NaF(110)–Ta(110) interface; ML-r2SCAN+rVV10 with HSE06 band edges; electron barrier: 1.9 eV
La [P63/mmc], dilute Fe impurity; ML-DFT-r2SCAN; heat of solution from its element: 1.1 eV
Fm-3m LiBr(100) on P63/mmc CsInS2(0001); ML-r2SCAN+rVV10 with HSE06 band edges; valence offset (film less substrate): -3.9 eV
Y5MgIn6 [Immm], (112) surface; ML-DFT-r2SCAN; work function: 3.7 eV
amorphous Hg0.8Ba0.2O1 on GaSb; ML-r2SCAN with hybrid band edges (remark: a learned potential made the glass; this method failed a lab check); electron barrier: 0.2 eV
cubic BP(111)A/rhombohedral TlBiS2(01-12) stack; ML-r2SCAN+rVV10 with HSE06 band edges; valence offset (film less substrate): -0.4 eV
Al2Tl2Sb2O7 [P-3m1]; ML-DFT-r2SCAN; mean electron mass: 0.6 m_e
SrCrC2 [P63/mmc]; ML-DFT-r2SCAN; bulk modulus: 111 GPa